# A fitted model's guesses

ML-r2SCAN meta-GGA gives a dilute Hf solute in Zr (zirconium) (P63/mmc) an E_sol relative to the pure solute element of 0.1 eV.